Machine-learning estimates, not calculations

| Crystal | Space group | System | Functional | Remark | Result |
|---|---|---|---|---|---|
| zinc blende gallium(III) phosphide | F-43m, cubic | C_Ga-O_P complex | ML-HSE06 | shallow levels aren't counted | double acceptor level (-1/-2) above E_v 2.09 eV |
| wurtzite aluminum nitride | - | Be_Al-In_Al complex | ML-HSE06 | shallow levels aren't counted | acceptor level (0/-1) above E_v 1.03 eV |
| MgO | Fm-3m | Ga on Mg's site next to Sc on Mg's site | estimated HSE06 | shallow levels aren't counted | transition level (+2/0) above E_v 5.14 eV |
| quartz (silicon dioxide) | P3_221, trigonal | Be_Si-C_Si complex | estimated HSE06 | shallow levels aren't counted | double acceptor level (-1/-2) above E_v 3.59 eV |
| β-gallium(III) oxide | - | substitutional Ge impurity at the Ga site adjacent to interstitial vanadium | ML-estimated HSE06 | shallow levels aren't counted | transition level (+4/+3) above E_v 1.67 eV |
| monoclinic zirconium dioxide | P2_1/c, monoclinic | Ag_Zr-Ta_Zr complex | surrogate HSE06 | shallow levels aren't counted | donor level (+1/0) above E_v 0.75 eV |
| tungstenite (tungsten disulphide) | P6_3/mmc, hexagonal | F_S-Zr_W complex | ML-estimated HSE06 | shallow levels aren't counted | acceptor level (0/-1) above E_v 0.12 eV |
| rhombohedral LAO | - | Mg_Al-Si_O complex | ML-estimated HSE06 | shallow levels aren't counted | double acceptor level (-1/-2) above E_v 3.57 eV |